Within ML-HSE06, Ag on Te's site in CuGaTeS (Cc) (remark: further charges may be stable) is found to have a (−/0) defect level above the top of the valence band of 0.71 eV.

Within ML-r2SCAN, Mg3Ga4Al (Pmma) is found to have a free-carrier plasma frequency of 8.02 eV.

cubic Ge (111) covered by tetragonal Zr3GeO8 (001) was studied in ML-r2SCAN+rVV10 (remark: this method failed a lab check), where its work of separation equals 0.99 J/m2.

Within ML-BEEF-vdW, on RPBE's structures, a (111)-oriented GaNi surface (Cmcm) is found to have a N adsorption energy (BEEF-vdW) of 0.61 eV.

Within ML-r2SCAN+rVV10, KRbCd8Sb2As8 (P2/m) is found to have a predicted band-gap energy of 0.37 eV.

Within ML-r2SCAN, a (001)-oriented Na3Y(PO4)2 surface (C2/m) (from the bulk band edges) is found to have an ionization potential of 5.53 eV.

a (010)-oriented Zr6CuIn5 surface (Cmmm) was studied in ML-RPBE, where its OOH adsorption energy (RPBE) equals 2.37 eV.

ZnNbF6 (P1) was studied in ML-r2SCAN, where its formation energy per atom equals -3.02 eV/atom.